Every entry in this file is a machine-learned estimate of what the listed functional would return, not a calculated or measured result. Some random noise has been added.

System: α-germanium containing cobalt at an interstitial site attached to a dopant-vacancy complex of composition Be3V; functional: ML-DFT-HSE06; incremental binding energy (separate cluster and interstitial minus the combined complex, all neutral): 1.9 eV.
Q: What is the ML-DFT-r2SCAN segregation energy (final minus initial energy as the dopant leaves the semiconductor interior for the best interface site) for an interstitial fluorine atom at the interface between Bi and Si(111) (remark: an idealized interface)? A: -2.4 eV.
With exchange and correlation described by ML-DFT-HSE06, the binding energy Eb (positive if bound) for neutral defects for the vacancy-gold pair (VGe–AuGe) in rutile GeO2 (P4_2/mnm) is 2.0 eV.
Within the ML-DFT-r2SCAN approximation, the best-site segregation energy for an extra zinc atom between lattice sites in the interfacial region of a-Ti0.8B0.2O1.63N0.18/SiGe(001) (remark: an idealized interface; a learned potential made the glass) takes the value -2.0 eV.
If you need the association energy (energy released on pairing) for neutral pair from neutral constituents for a vacancy of As next to interstitial Zr in zinc-blende GaAs (F-43m), ML-DFT-HSE06 gives 2.8 eV.
ML-r2SCAN+rVV10 puts the work of separation (relaxed, with the impurity staying on whichever surface gives the lower energy) for an interface holding a sheet density of 5.4e14 carbon atoms per cm² between Bi(0001) and ζ-Fe2N-type Mo2C(111) (remark: this method has passed no lab check, and failed one on pairs that react) at about 1.2 J m-2.
The binding energy Eb (neutral defects, energy cost of separating the pair) that ML-DFT-HSE06 assigns to substitutional chlorine neighboring substitutional sodium in Si-I is about 3.69 eV.
Next is the K(110)/Ta-terminated TaN(0001) (tungsten carbide type) boundary decorated with oxygen at 10.9 atoms per nm² (remark: not checked against measurements), where ML-DFT-r2SCAN puts the relaxed work of separation at about 1.3 J m-2.
What does ML-DFT-r2SCAN give for the bulk-to-interface segregation energy of the Zn_Si substitutional defect at the interface of Si(110) with an overlayer of VSi2 (remark: an idealized interface)? about -1.42 eV.
